1. CdS(100) (F4̄3m) contacted by IrO₂(110) (P4₂/mnm): ML-r²SCAN+rVV10 with HSE06 band edges (remark: this method failed a lab check) Schottky barrier height for electrons 0.74 eV
2. Pm-3m TiRu(110) on F-43m GaP(110), fit 2: ML-r²SCAN+rVV10 with HSE06 band edges (remark: this method failed a lab check) Schottky barrier height for electrons 0.95 eV
3. Ba₃SiO₅(001) (I4/mcm) contacted by CaAg(010) (Cmcm): ML-r²SCAN+rVV10 with HSE06 band edges (remark: this method failed a lab check) Schottky barrier height for electrons 1.74 eV
4. RuGe(110) (P2₁3) contacted by CrO₂(110) (P4₂/mnm): ML-r²SCAN+rVV10 with HSE06 band edges (remark: this method failed a lab check) Schottky barrier height for electrons 0.56 eV
5. Fm-3m Cu(111) on Fm-3m Na2Se(111): ML-r²SCAN+rVV10 with HSE06 band edges (remark: this method failed a lab check) Schottky barrier height for electrons 0.78 eV
6. SrSi₆N₈(010) (Imm2) contacted by Au(100) (Fm3̄m): ML-r²SCAN+rVV10 with HSE06 band edges (remark: this method failed a lab check) Schottky barrier height for electrons 2.91 eV
7. ThO₂(111) (Fm3̄m) contacted by La(0001) (P6₃/mmc), lattice match 2: ML-r²SCAN+rVV10 with HSE06 band edges (remark: this method failed a lab check) Schottky barrier height for electrons 1.25 eV
8. Ba₃MgNb₂O₉(112̄0) (P3̄m1) contacted by Bi(011̄2) (R3̄m): ML-r²SCAN+rVV10 with HSE06 band edges (remark: this method failed a lab check) Schottky barrier height for electrons 0.81 eV
9. InAs(110) (F4̄3m) contacted by Mn₂Au(001) (I4/mmm), lattice match 2: ML-r²SCAN+rVV10 with HSE06 band edges (remark: this method failed a lab check) Schottky barrier height for electrons -0.38 eV
10. Fm-3m Au(111) on P-3m1 ZrSe2(0001): ML-r²SCAN+rVV10 with HSE06 band edges (remark: this method failed a lab check) Schottky barrier height for electrons 0.18 eV
11. Fm-3m Ca(110) on P63mc BeO(11-20): ML-r²SCAN+rVV10 with HSE06 band edges (remark: this method failed a lab check) Schottky barrier height for electrons 3.73 eV
12. CdCl₂(0001) (R3̄m) contacted by HoRh(110) (Pm3̄m): ML-r²SCAN+rVV10 with HSE06 band edges (remark: this method failed a lab check; 4f levels left out) Schottky barrier height for electrons 0.20 eV